Learned estimates of DFT results.

cubic ScPtSb(110) deposited on orthorhombic perovskite NdScO<sub>3</sub>(001), coincidence cell 2 by ML-r²SCAN+rVV10 with HSE06 band edges (remark: 4f levels left out) -> E<sub>v</sub>(film) - E<sub>v</sub>(substrate) 3.75 eV
I-42d AgGaTe2(101) on P63mc MgTe(10-10) by ML-r²SCAN+rVV10 with HSE06 band edges -> E<sub>v</sub>(film) - E<sub>v</sub>(substrate) 0.77 eV
Pm-3m SrTiO3(110) on I41/amd BaCu2O2(001) by ML-r²SCAN+rVV10 with HSE06 band edges -> E<sub>v</sub>(film) - E<sub>v</sub>(substrate) -1.94 eV
I4/mmm Sr2TiO4(110) on Pm-3m KMgH3(110) by ML-r²SCAN+rVV10 with HSE06 band edges -> E<sub>v</sub>(film) - E<sub>v</sub>(substrate) -0.95 eV